Rough figures, taken from calculations and perturbed at random

[approximate HSE06] β-gallium oxide, Ga-site Ge complexed with a missing Ga atom (GeGa–VGa) (remark: v_Ga can rearrange into a lower defect): E_b (> 0 is attractive) for Fermi level at the conduction band minimum = 1.71 eV